Estimated by a model fitted to DFT

[ML-HSE06] m-HfO2, nearest-neighbour pair of one Mg atom in place of a host Hf atom and substitutional O on the Hf site: energy released by the reaction Mg_Hf(-2) + O_Hf(-2) → Mg_Hf–O_Hf(-4) = -0.11 eV
[ML-estimated HSE06] quartz (SiO2) in P3221, Ag on Si's site next to Sn on Si's site: binding energy (positive if they attract) (Ag_Si(-2) + Sn_Si(0) → Ag_Si–Sn_Si(-2)) = 0.27 eV
[estimated HSE06] 4H-SiC in P63mc, Fe interstitial and the F interstitial side by side: complex binding energy for total charge -1 = 0.41 eV
[ML-HSE06] silicon, Cd occupying one Si site immediately neighbouring a single Cl interstitial: complex binding energy, Cd_Si(-1) + Cl_i(+1) → Cd_Si–Cl_i(0) = 1.14 eV